Estimates, from a fitted model

# ML-estimated volume per atom [Å³ per atom]; ML-estimated incompressibility [GPa]
RbCeSeO = 26 46.2
Zn4GeO6 = 12.1 131
Tm4Mn4Pb7 = 24 61
Ca2Cu2P2H12O15 = 9.1 52
NaTaNdKO5 = 15.2 83
TeSe3Cl8 = 29 11.0
Sr0.94Ca0.06CO3 = 12.8 62
Fe0.2Ni0.8O = 9.4 186
EuIn4Y = 27 49.7
BaBiPrO4 = 17.4 70
La2Ni2SiO7 = 12.0 145
Rb4Zn3Cl10 = 29 16.7
In0.14Sn0.86Te = 32 37.8
Y2InAu = 25 75
TiBi2 = 24 77
GaS3 = 23 23.3